Task: estimate the ML-HSE06 result for SrMg2Sc2N4 in C2.
Answer: high-frequency dielectric constant 5.45

Task: estimate the ML-HSE06 result for Li9Cr3CuF21 in P21/m.
Answer: high-frequency dielectric constant 2.20

Q: What does ML-r2SCAN give for Ga5Sb3Se3 in C2?
A: The ion-clamped dielectric constant (r²SCAN) is 10.8.

Task: estimate the ML-r2SCAN result for Ra2MoO5 in I4cm.
Answer: ion-clamped dielectric constant (r²SCAN) 3.69

Q: What does ML-r2SCAN give for Ca6AlP5 in P63/mcm?
A: The ion-clamped dielectric constant (r²SCAN) is 6.97.

Q: What does ML-HSE06 give for ordered ZnTe0.75Se0.25 in Pmn21?
A: The high-frequency dielectric constant is 6.99.

Q: What does ML-HSE06 give for YAsS4 in C2/c?
A: The high-frequency dielectric constant is 5.07.

Q: What does ML-HSE06 give for LiH6TeO6F in R3?
A: The high-frequency dielectric constant is 2.50.

Task: estimate the ML-HSE06 result for C12H8BrFO in P21.
Answer: high-frequency dielectric constant 2.96

Task: estimate the ML-r2SCAN result for LaB2SbMoO9 in Pm.
Answer: high-frequency dielectric constant 3.83

Task: estimate the ML-HSE06 result for Zn4(O2)9 in P6422.
Answer: high-frequency dielectric constant 2.83

Task: estimate the ML-r2SCANh result for AlNb3O6 in R-3c.
Answer: high-frequency dielectric constant 7.59

Q: What does ML-r2SCAN give for TaPO5 in C2/c?
A: The high-frequency dielectric constant is 3.65.

Q: What does ML-r2SCAN give for MgAs2S6 in P-31m?
A: The ion-clamped dielectric constant (r²SCAN) is 9.3.

Task: estimate the ML-HSE06 result for ZnCoAs2P2O12 in Pnn2.
Answer: high-frequency dielectric constant 3.13

Task: estimate the ML-r2SCAN and HSE06 result for YScCrSeO8 in P-1.
Answer: high-frequency dielectric constant 4.17

Task: estimate the ML-r2SCAN result for Ba2V3Si4Ge2S16 in I-42m.
Answer: ion-clamped dielectric constant (r²SCAN) 5.98

Task: estimate the ML-r2SCAN result for Sr2InS4 in P-1.
Answer: ion-clamped dielectric constant (r²SCAN) 4.82

Q: What does ML-HSE06 give for HoAl3(BO3)4 in R32?
A: The high-frequency dielectric constant is 3.00.

Q: What does ML-r2SCAN give for MgSiP2 in P-4m2?
A: The ion-clamped dielectric constant (r²SCAN) is 7.85.

Task: estimate the ML-r2SCAN and r2SCAN+rVV10 result for HgBe2Se3 in Fdd2.
Answer: high-frequency dielectric constant 7.01

Q: What does ML-r2SCAN give for Sr3Al2O6 in I4/mmm?
A: The high-frequency dielectric constant is 3.41.

Task: estimate the ML-r2SCAN result for LiLaZn2Bi5PO18 in P-1.
Answer: ion-clamped dielectric constant (r²SCAN) 5.28

Task: estimate the ML-r2SCAN result for CsRbCa2Sb2 in P4mm.
Answer: ion-clamped dielectric constant (r²SCAN) 5.44